Compound; Method; Remark; Static dielectric constant
amorphous Al58Te19Si15B8 oxide; ML-r2SCAN; a learned potential made the glass; 8
melt-quenched amorphous Zr0.49Hf0.36Te0.15Ox; ML-r2SCAN; a learned potential made the glass; 20
amorphous Ti34As16Se50; ML-r2SCAN; a learned potential made the glass; 21
melt-quenched amorphous Ta0.54Mg0.28Hf0.1Ti0.08O1.99; ML-r2SCAN; a learned potential made the glass; 18